# Properties predicted by machine learning for possibly hypothetical materials

ML-r2SCAN+U run on hexagonal perovskite Ba8CoNb6O24 finished: compression modulus = 129 GPa
ML-G0W0 with spin-orbit coupling run on F3HNa4 (space group No. 221) finished: estimated band-gap energy = 8.63 eV
ML-r2SCAN run on HfSbTm (space group No. 139) finished: compression modulus = 90 GPa
ML-r2SCAN with HSE06 band edges run on wurtz-stannite Ag2CdS4Si, point defect N_S (remark: further charges may be stable) finished: acceptor level (-/0) above Ev = 0.68 eV
ML-r2SCAN run on Li7Ho8CuO16 (space group Pm), Ho and Cu on each other's sites, charge: 0 finished: swap energy ΔE_swap for two nearby atoms = 2.57 eV
ML-r2SCAN+rVV10 with HSE06 band edges run on VTe2/ML α-In2Se3 (tetrahedral In down) contact (remark: this method failed a lab check) finished: Schottky barrier height for electrons = 0.87 eV
ML-r2SCAN run on AuC18Hf2Mg4Ni2Ta9 (space group No. 65) finished: ΔEf = -0.37 eV per atom
ML-r2SCAN+rVV10 run on AsLiMn3Se7Si (space group No. 4) finished: me* = 1.28 mₑ
ML-r2SCAN with HSE06 band edges run on V2AlC/diamond(100) (remark: this method failed a lab check) finished: Schottky barrier height for electrons = 3.90 eV
ML-r2SCAN+rVV10 run on Ag2CdSiSe4 (space group I-42m) finished: me* = 0.125 mₑ
ML-r2SCAN with HSE06 band edges run on Ti3AlC2/3C-SiC(100) (remark: this method failed a lab check) finished: Schottky barrier height for electrons = 0.22 eV
ML-r2SCAN+rVV10 run on P63/mmc MoTe2(0001) on Fm-3m NiO(100) (remark: this method failed a lab check) finished: separation work = 0.60 J/m2